ML estimates (not first-principles results)

Q: What does ML-r2SCAN give for Ba2Nb6InBi [C2/m]?
A: The reflectivity at 450 nm is 51.0 %.

Q: What does ML-r2SCAN give for ZrAu2Zn [P63/mmc]?
A: The reflectivity at 450 nm is 50.0 %.

Task: estimate the ML-r2SCAN result for CoIr2Te6 [P-3m1].
Answer: reflectivity at 450 nm 51.4 %

Task: estimate the ML-r2SCAN result for Ti3Mn2Ag [P4/mmm].
Answer: reflectivity at 450 nm 53.8 %

Task: estimate the ML-r2SCAN result for HfCaAu2Ga [P21/m].
Answer: reflectivity at 450 nm 49.7 %

Task: estimate the ML-r2SCAN result for Y3Fe3Al2 [P63/mcm].
Answer: reflectivity at 450 nm 51.8 %

Q: What does ML-r2SCAN give for Ta4Ga5Pt21Au2 [P4/mmm]?
A: The reflectivity at 450 nm is 58.3 %.

Q: What does ML-r2SCAN give for Ru5Zn4Sn [P4/mmm]?
A: The reflectivity at 450 nm is 46.1 %.

Q: What does ML-r2SCAN give for TaFeNi3Pb [P31m]?
A: The reflectivity at 450 nm is 53.6 %.

Task: estimate the ML-r2SCAN result for LuHf2Sb6 [C222].
Answer: reflectivity at 450 nm 52.8 %

Q: What does ML-r2SCAN give for La2CoCu2 [C2/m]?
A: The reflectivity at 450 nm is 53.5 %.

Q: What does ML-r2SCAN give for Sr12Cu2NiPd9 [P3m1]?
A: The reflectivity at 450 nm is 43.5 %.